Estimates from a network trained on simulations for real and hypothetical materials

With ML-r2SCAN, we obtain for BaZnPuO5 (#15) a distance to the next valence band of its spin of 0.146 eV. Calculations on B10S9N4 (P-62m) with ML-r2SCAN yield a cohesive energy of 5.63 eV/atom. With ML-r2SCAN+U and HSE06, we obtain for Sr3Gd2Bi4O12 (#1) a highest polar longitudinal frequency of 643 cm-1. Calculations on Cu2LiO3 (#59) with ML-HSE06, on the structure from r2SCAN+U+rVV10, of the electrons alone, at long wavelengths yield a refractive index of 2.51.